Estimated by a model fitted to DFT

compound  functional  remark  work of separation [J/m²]
P-6m2 WC(10-10)/P6_3/mmc Dy(10-10)  ML-estimated r²SCAN+rVV10  -  4.01
Fm-3m Tl2PtCl6(111) on Cccm SrGa2Te4(110)  ML-estimated r²SCAN+rVV10  -  0.41
Pnma Ir2Si(100)/Pnma NdScO3(101)  ML-estimated r²SCAN+rVV10  this method failed a lab check: work of separation  2.26
Pm-3m FeRh(111)/P3_121 IrGe4(0001)  ML-estimated r²SCAN+rVV10  -  3.34
Pm-3m TmTl(111)/Fm-3m Ar(110)  ML-estimated r²SCAN+rVV10  this method failed a lab check: work of separation  0.23
Cmcm ScSi(111)/P-62m TaN(10-10)  ML-estimated r²SCAN+rVV10  -  3.15
Pm-3m NiAl(110)/P4/mmm CoPt(001)  ML-estimated r²SCAN+rVV10  -  3.88
I-42m Cu2CdSnTe4(101)/F-43m GaN(110)  ML-estimated r²SCAN+rVV10  -  0.77
P63/mmc Be(10-11) on P4/nmm BaZrN2(001)  ML-estimated r²SCAN+rVV10  this method failed a lab check: work of separation  1.01
Pd(111)/B-ended AlB2(0001) (aluminium diboride type) interface  ML-estimated r²SCAN+rVV10  this method has passed no lab check, and failed one on pairs that react  3.45
Pm-3n Cr3Si(111)/Pm-3m Na3OCl(100)  ML-estimated r²SCAN+rVV10  this method failed a lab check: work of separation  2.15
Pnnm NiSb2(010)/Fd-3m YIr2(110)  ML-estimated r²SCAN+rVV10  -  2.84
P63/mcm Ti5Si3(10-11) on R-3 SbI3(01-12)  ML-estimated r²SCAN+rVV10  this method failed a lab check: work of separation  2.38
P-6m2 MoP(0001)/P6_3/mcm Hf5Al3N(10-10)  ML-estimated r²SCAN+rVV10  -  4.48
I-4 Ni3P(110) on I-42d AgGaSe2(101)  ML-estimated r²SCAN+rVV10  this method failed a lab check: work of separation  1.11
Pm-3m NbRh3(111) on C2/c ZnSiO3(100)  ML-estimated r²SCAN+rVV10  this method failed a lab check: work of separation  1.94